Learned estimates of DFT results (not first-principles results).

With ML-r2SCAN meta-GGA, we obtain for the (110) surface of RuAl2 (I4/mmm) a work function Φ of 4.42 eV.